Properties predicted by machine learning for materials that may not exist (not first-principles results)

[an ML model of a dielectric-dependent hybrid + SOC] SrSn0.5Ti0.5O3/LaAl0.5Sc0.5O3 heterojunction, strained to SrTiO3 (001) (remark: this method failed a lab check): valence-band offset (SrSn0.5Ti0.5O3 minus LaAl0.5Sc0.5O3) = -0.27 eV
[an ML model of a dielectric-dependent hybrid + SOC] Sr0.5Pb0.5TiO3/LaGa0.25Sc0.75O3 heterojunction, strained to PrScO3 (001) (remark: this method failed a lab check): valence-band offset (Sr0.5Pb0.5TiO3 minus LaGa0.25Sc0.75O3) = 0.99 eV
[an ML model of a dielectric-dependent hybrid + SOC] NaTa0.75Sb0.25O3/SrSnO3 heterojunction, strained to SrTiO3 (001) (remark: this method failed a lab check): valence-band offset (NaTa0.75Sb0.25O3 minus SrSnO3) = 0.17 eV
[an ML model of a dielectric-dependent hybrid + SOC] SrTiO3/KTa0.25Sb0.75O3 on BaTiO3(001) (remark: this method failed a lab check): valence-band offset (SrTiO3 minus KTa0.25Sb0.75O3) = 0.77 eV
[an ML model of a dielectric-dependent hybrid + SOC] AgTaO3/LaGaO3 on SrHfO3(001) (remark: this method failed a lab check): valence-band offset (AgTaO3 minus LaGaO3) = 0.57 eV
[an ML model of a dielectric-dependent hybrid + SOC] β-Al0.5In0.25Ga1.25O3/β-Al0.5Ga1.5O3 heterojunction, strained to β-In0.25Ga1.75O3 (001) (remark: this method failed a lab check): valence-band offset (β-Al0.5In0.25Ga1.25O3 minus β-Al0.5Ga1.5O3) = 0.02 eV
[an ML model of a dielectric-dependent hybrid + SOC] β-Ga2O3/β-Al1.5Ga0.5O3 heterojunction, strained to β-In0.5Ga1.5O3 (−201) (remark: this method failed a lab check): valence-band offset (β-Ga2O3 minus β-Al1.5Ga0.5O3) = 0.33 eV
[an ML model of a dielectric-dependent hybrid + SOC] CaGeO3/BiAl0.25Sc0.75O3 heterojunction, strained to BaTiO3 (001) (remark: this method failed a lab check): valence-band offset (CaGeO3 minus BiAl0.25Sc0.75O3) = -1.08 eV